Machine-learning estimates, not calculations

ML-estimated r²SCAN+rVV10 gives the PtTe (0001)/NiGe (011) interface a W$_{sep}$ of 0.94 J/m^2.
ML-estimated r²SCAN+rVV10 predicts that the MgAu (100)/Ca$_{3}$PN (110) interface (remark: this method failed a lab check: work of separation) has a W$_{sep}$ of 1.22 J/m^2.
ML-estimated r²SCAN+rVV10 predicts that the orthorhombic SrZrO$_{3}$ (001)/Cu$_{2}$ZnGeSe$_{4}$ (001) interface has a W$_{sep}$ of 0.7 J/m^2.
ML-estimated r²SCAN+rVV10 gives the Nb$_{5}$Se$_{4}$ (100)/PtGe$_{2}$ (010) interface a W$_{sep}$ of 0.84 J/m^2.
ML-estimated r²SCAN+rVV10 predicts that the CoPt (100)/VNi$_{3}$ (001) interface has a W$_{sep}$ of 4.96 J/m^2.
ML-estimated r²SCAN+rVV10 gives Fm-3m Au(111) on Cmcm YGe3(010) a W$_{sep}$ of 2.67 J/m^2.
ML-estimated r²SCAN+rVV10 gives the Pb$_{2}$ZrTiO$_{6}$ (100) [perovskite (110)]/CsAu (110) interface a W$_{sep}$ of 0.9 J/m^2.
ML-estimated r²SCAN+rVV10 predicts that Pnma PtGe(001) on P63mc InN(10-10) (remark: this method failed a lab check: work of separation) has a W$_{sep}$ of 2.89 J/m^2.
ML-estimated r²SCAN+rVV10 gives the Pb$_{2}$ZrTiO$_{6}$ (110) [perovskite (100)]/cubic C (100) interface a W$_{sep}$ of 2.4 J/m^2.
ML-estimated r²SCAN+rVV10 predicts that the Hf$_{2}$S (10$\bar{1}$2)/YB$_{2}$ (10$\bar{1}$1) interface has a W$_{sep}$ of 2.72 J/m^2.
ML-estimated r²SCAN+rVV10 gives the SmRh (111)/Ni$_{3}$Si (100) interface a W$_{sep}$ of 3.75 J/m^2.
ML-estimated r²SCAN+rVV10 predicts that I4/mmm TiAl3(101) on P6/mmm TaB2(0001) has a W$_{sep}$ of 4.11 J/m^2.
ML-estimated r²SCAN+rVV10 predicts that the ZnIn$_{2}$Se$_{4}$ (100)/AlAs (110) interface has a W$_{sep}$ of 0.6 J/m^2.
ML-estimated r²SCAN+rVV10 predicts that the ZrTe (10$\bar{1}$0)/GaSb (110) interface (remark: this method failed a lab check: work of separation) has a W$_{sep}$ of 0.25 J/m^2.
ML-estimated r²SCAN+rVV10 predicts that the PaAs (100)/TiC (100) interface has a W$_{sep}$ of 1.66 J/m^2.
ML-estimated r²SCAN+rVV10 predicts that Fm-3m Co2FeAl(111) on P21/c BaO2H2(001) (remark: this method failed a lab check: work of separation) has a W$_{sep}$ of 1.15 J/m^2.
ML-estimated r²SCAN+rVV10 predicts that the FePd (001)/OsAl$_{2}$ (001) interface (remark: this method failed a lab check: work of separation) has a W$_{sep}$ of 3.88 J/m^2.
ML-estimated r²SCAN+rVV10 gives P213 CoSi(111) on P-3m1 SnS2(0001) (remark: this method failed a lab check: work of separation) a W$_{sep}$ of 2 J/m^2.
ML-estimated r²SCAN+rVV10 gives the Ru (10$\bar{1}$0)/Ca$_{3}$BN$_{3}$ (110) interface (remark: this method failed a lab check: work of separation) a W$_{sep}$ of 2.59 J/m^2.
ML-estimated r²SCAN+rVV10 predicts that the BaNb$_{4}$O$_{6}$ (001)/GaAs (110) interface (remark: this method failed a lab check: work of separation) has a W$_{sep}$ of 0.67 J/m^2.
ML-estimated r²SCAN+rVV10 gives Cr (110) in contact with Mo$_{5}$Si$_{3}$ (101) (W5Si3 structure) (remark: this method has passed no lab check, and failed one on pairs that react) a W$_{sep}$ of 4.08 J/m^2.
ML-estimated r²SCAN+rVV10 gives the Mo$_{2}$N (101)/RbF (100) interface (remark: this method failed a lab check: work of separation) a W$_{sep}$ of 0.79 J/m^2.
ML-estimated r²SCAN+rVV10 predicts that the CaTiO$_{3}$ (001)/Cu$_{3}$NbSe$_{4}$ (110) interface has a W$_{sep}$ of 0.86 J/m^2.
ML-estimated r²SCAN+rVV10 predicts that P-4m2 AlInAs2(112) [zincblende (110)] on F-43m ZnTe(110) has a W$_{sep}$ of 1.21 J/m^2.